Mg-site Li in MgAl$_{2}$Se$_{4}$ in R$\bar{3}$m (at the chemical potential limit most favorable to the defect) was studied in ML-r2SCAN+rVV10 with HSE06 band edges (remark: further charges may be stable), where its midgap formation energy equals 0.6 eV.
C$_{12}$H$_{44}$Cl$_{12}$In$_{2}$N$_{6}$O$_{4}$ in P$\bar{1}$ was studied in ML-r2SCAN+rVV10, where its predicted energy band gap equals 4.6 eV.
Within ML-r2SCAN+rVV10, amorphous As81Ca19 oxynitride with 42% N (remark: a learned potential made the glass) is found to have a mass density ρ$_{m}$ of 4.3 g/cc.
Within ML-r2SCAN+rVV10, TiOI (2L) (remark: this method failed a lab check) is found to have a reversible work of separation per unit interface area of 0.25 J/m^2.
Fe$_{3}$CoSi$_{4}$PO$_{16}$ in P$\bar{1}$ was studied in ML-HSE06, where its high-frequency dielectric constant ε$_{∞}$ equals 3.4.
YZrNi in I4/mmm was studied in ML-r2SCAN+rVV10, where its K$_{0}$ equals 87 GPa.
NaZn21In8Te21P8 in P-1 was studied in ML-r2SCAN+rVV10 (remark: without LO-TO splitting), where its highest optical phonon frequency at Γ equals 338 cm-1.
Within ML-r2SCAN+rVV10 with HSE06 band edges, monolayer ZrNCl on AuIn2(111) (remark: this method failed a lab check) is found to have an electron barrier height of 0.2 eV.
TiAl(101) on MgSiN2(100) (β-NaFeO2 structure) was studied in ML-r2SCAN+rVV10 (remark: this method failed a lab check), where its interfacial cleavage energy equals 2.5 J/m^2.
C$_{10}$H$_{8}$CoN$_{6}$O$_{4}$Cr$_{2}$ in P$\bar{1}$ was studied in ML-r2SCAN+rVV10, where its CBM effective mass equals 15 m_0.
Ag1 Te2 Tm1 in I4₁md, #109 was studied in ML-r2SCAN (remark: without LO-TO splitting), where its highest optical phonon frequency at Γ equals 144 cm-1.
Bi$_{2}$Se$_{3}$(0001) [R$\bar{3}$m] with an YB$_{4}$(100) [P4/mbm] overlayer was studied in ML-r2SCAN+rVV10 with HSE06 band edges (remark: this method failed a lab check), where its electron barrier height equals -0.5 eV.
Sr2Ga2S5 in Pbca was studied in ML-HSE06, where its predicted energy band gap equals 3.7 eV.
CdCa in R$\bar{3}$m was studied in ML-r2SCAN+rVV10, where its predicted energy band gap equals 0.0 eV.
Within ML-r2SCAN, MgBSbAs$_{4}$Rh$_{9}$ in I4mm is found to have a Drude plasma energy ħΩ_p of 3.0 eV.
Within ML-r2SCAN, NbCr5Rh6 in I-4m2 is found to have a Drude plasma energy ħΩ_p of 3.3 eV.